Machine-learning estimates, not calculations

| compound | method | remark | work of separation [J/m²] |
|---|---|---|---|
| tetragonal CoGa$_{3}$ (111)/rhombohedral ZnTiO$_{3}$ (0001) | estimated r2SCAN+rVV10 | this method failed a lab check: work of separation | 1.24 |
| cubic AcH$_{2}$ (111)/bcc Ra (110) | estimated r2SCAN+rVV10 | - | 0.51 |
| AlB2-type YSi$_{2}$ (11$\bar{2}$0)/hexagonal NbN (10$\bar{1}$1) | estimated r2SCAN+rVV10 | - | 2.88 |
| orthorhombic PtGe (001)/α-Pa (110) | estimated r2SCAN+rVV10 | - | 3.47 |
| P63/mmc Zr(10-11) on Pm-3m MgAg(100) | estimated r2SCAN+rVV10 | - | 2.56 |
| hexagonal MoN (10$\bar{1}$1)/cubic LaPt$_{2}$ (110) | estimated r2SCAN+rVV10 | - | 3.1 |
| rhombohedral Pt$_{3}$Te$_{4}$ (0001)/tetragonal BaTiO$_{3}$ (100) | estimated r2SCAN+rVV10 | this method failed a lab check: work of separation | 0.48 |
| MoB$_{2}$ (01$\bar{1}$2)–NiAl (110) interface | estimated r2SCAN+rVV10 | this method has passed no lab check, and failed one on pairs that react | 3.01 |
| trigonal SnSe$_{2}$ (0001)/cubic CdF$_{2}$ (111) | estimated r2SCAN+rVV10 | - | 0.38 |
| P4/mmm NbRu(101) on Cmcm Hf3AlN(010) | estimated r2SCAN+rVV10 | - | 4.52 |
| trigonal BaMg$_{2}$Bi$_{2}$ (0001)/α-Cr$_{2}$O$_{3}$ (0001) | estimated r2SCAN+rVV10 | - | 2.51 |
| C15 ScNi$_{2}$ (100)/cubic ScPt (110) | estimated r2SCAN+rVV10 | - | 3.06 |